Estimates for ideal, clean interfaces

According to ML-estimated r²SCAN+rVV10, Ti (10-10) on an Al (100) substrate has an ideal work of separation of 3.67 J/m2.